Estimates for ideal, clean interfaces

Formula & Method & Remark & Result \\
\hline
P4/nmm zirconium silicon selenide (001)/Cmcm chromium monoboride (111) interface & surrogate r2SCAN+rVV10 & - & ideal work of separation (W$_{sep}$) 0.91 J m⁻² \\
P6$_3$/mmc zirconium(0001)/Pm$\bar{3}$m cobalt aluminide (110) interface & surrogate r2SCAN+rVV10 & - & ideal work of separation (W$_{sep}$) 4.13 J m⁻² \\
Pmmn copper monotelluride (001)/Fm$\bar{3}$m lanthanum monoselenide (100) interface & surrogate r2SCAN+rVV10 & - & ideal work of separation (W$_{sep}$) 1.17 J m⁻² \\
I$\bar{4}$3m lithium orthoniobate (110)/Fm$\bar{3}$m silver bromide (110) interface & surrogate r2SCAN+rVV10 & - & ideal work of separation (W$_{sep}$) 0.47 J m⁻² \\
P4/ncc tristrontium silicate (110)/Fm$\bar{3}$m rubidium selenide (111) interface & surrogate r2SCAN+rVV10 & - & ideal work of separation (W$_{sep}$) 0.79 J m⁻² \\
Pa-3 PdSb2(100) on P-3m1 PtSe2(0001) & surrogate r2SCAN+rVV10 & - & ideal work of separation (W$_{sep}$) 0.42 J m⁻² \\
P6$_3$/mmc cadmium(0001)/I4/mmm TaNi$_2$(110) interface & surrogate r2SCAN+rVV10 & - & ideal work of separation (W$_{sep}$) 2.47 J m⁻² \\
Fm$\bar{3}$m platinum(110)/I$\bar{4}$2d copper indium telluride (110) interface & surrogate r2SCAN+rVV10 & this method failed a lab check: work of separation & ideal work of separation (W$_{sep}$) 2.54 J m⁻² \\
Pm-3m TmAu(110) on P-3m1 La2O2S(0001) & surrogate r2SCAN+rVV10 & this method failed a lab check: work of separation & ideal work of separation (W$_{sep}$) 1.4 J m⁻² \\
Pm$\bar{3}$m SrHg(100)/P6$_3$/mmc cobalt(10$\bar{1}$1) interface & surrogate r2SCAN+rVV10 & - & ideal work of separation (W$_{sep}$) 2.3 J m⁻² \\
Pm$\bar{3}$m TmTl(111)/R$\bar{3}$ magnesium titanate (0001) interface & surrogate r2SCAN+rVV10 & this method failed a lab check: work of separation & ideal work of separation (W$_{sep}$) 2.19 J m⁻² \\
Im$\bar{3}$m molybdenum(110)/Pm$\bar{3}$m HfIr$_3$(110) interface & surrogate r2SCAN+rVV10 & - & ideal work of separation (W$_{sep}$) 5.69 J m⁻² \\
Re(0001) on MgAl2O4(001) (spinel structure) & surrogate r2SCAN+rVV10 & this method failed a lab check: a work of adhesion's change between two substrates & separation work 0.9 J m⁻² \\
P63/mmc Nb2GaC(0001) on P63/mmc MoS2(0001) & surrogate r2SCAN+rVV10 & this method failed a lab check: work of separation & ideal work of separation (W$_{sep}$) 2.39 J m⁻² \\
P$\bar{3}$m1 Zr$_5$Te$_6$(11$\bar{2}$0)/I$\bar{4}$2d zinc tin arsenide (110) interface & surrogate r2SCAN+rVV10 & this method failed a lab check: work of separation & ideal work of separation (W$_{sep}$) 1.2 J m⁻² \\
P63/mmc TaS2(0001) on Pnma PtSi(011) & surrogate r2SCAN+rVV10 & - & ideal work of separation (W$_{sep}$) 1.32 J m⁻² \\
Pm$\bar{3}$m TaIr$_3$(100)/Pm$\bar{3}$m YZn(110) interface & surrogate r2SCAN+rVV10 & - & ideal work of separation (W$_{sep}$) 4.51 J m⁻² \\
P6/mmm SrPd5(10-10) on P6/mmm NdGa2(0001) & surrogate r2SCAN+rVV10 & - & ideal work of separation (W$_{sep}$) 3.93 J m⁻² \\
Fm$\bar{3}$m Co$_2$FeAl(110)/Pnma calcium zirconate (001) interface & surrogate r2SCAN+rVV10 & this method failed a lab check: work of separation & ideal work of separation (W$_{sep}$) 1.45 J m⁻² \\
Pnma palladium monogermanide (111)/Pmn2$_1$ tungsten ditelluride (001) interface & surrogate r2SCAN+rVV10 & - & ideal work of separation (W$_{sep}$) 1.1 J m⁻² \\
Cmcm LaRh(010)/P6$_3$mc zinc sulfide (10$\bar{1}$0) interface & surrogate r2SCAN+rVV10 & this method failed a lab check: work of separation & ideal work of separation (W$_{sep}$) 1.4 J m⁻² \\
P4$_2$/mnm molybdenum dioxide (001)/R$\bar{3}$c gallium fluoride (10$\bar{1}$4) interface & surrogate r2SCAN+rVV10 & this method failed a lab check: work of separation & ideal work of separation (W$_{sep}$) 1.56 J m⁻² \\
Im$\bar{3}$m vanadium(111)/Fm$\bar{3}$m strontium fluoride (111) interface & surrogate r2SCAN+rVV10 & this method failed a lab check: work of separation & ideal work of separation (W$_{sep}$) 1.59 J m⁻² \\
Pm$\bar{3}$n Mo$_3$Ge(110)/Pbcn divanadium carbide (010) interface & surrogate r2SCAN+rVV10 & - & ideal work of separation (W$_{sep}$) 5.48 J m⁻² \\
Fd$\bar{3}$m silicon(110)/Pm$\bar{3}$m strontium titanate (110) interface & surrogate r2SCAN+rVV10 & - & ideal work of separation (W$_{sep}$) 1.74 J m⁻² \\
Im$\bar{3}$m iron(100)/Cmcm dysprosium chloride (010) interface & surrogate r2SCAN+rVV10 & this method failed a lab check: work of separation & ideal work of separation (W$_{sep}$) 0.68 J m⁻² \\
Fm-3m Al(110) on Fd-3m LaMg2(100) & surrogate r2SCAN+rVV10 & - & ideal work of separation (W$_{sep}$) 2.34 J m⁻² \\
R$\bar{3}$ Mo$_3$Te$_4$(10$\bar{1}$1)/P4/nmm barium hydride chloride (001) interface & surrogate r2SCAN+rVV10 & this method failed a lab check: work of separation & ideal work of separation (W$_{sep}$) 0.29 J m⁻² \\
Pm$\bar{3}$m YZn(100)/Fd$\bar{3}$m magnesium aluminate (100) interface & surrogate r2SCAN+rVV10 & this method failed a lab check: work of separation & ideal work of separation (W$_{sep}$) 2.5 J m⁻² \\
Fm$\bar{3}$m aluminum(100)/Pnma Cd$_2$GeAs$_4$(001) interface & surrogate r2SCAN+rVV10 & this method failed a lab check: work of separation & ideal work of separation (W$_{sep}$) 0.94 J m⁻² \\
Fm$\bar{3}$m calcium telluride (100)/Imma silicon triboride (100) interface & surrogate r2SCAN+rVV10 & - & ideal work of separation (W$_{sep}$) 1.27 J m⁻² \\
I4/mcm Pt$_3$Ge(101)/I4/mcm pentamolybdenum trisilicide (101) interface & surrogate r2SCAN+rVV10 & - & ideal work of separation (W$_{sep}$) 3.91 J m⁻² \\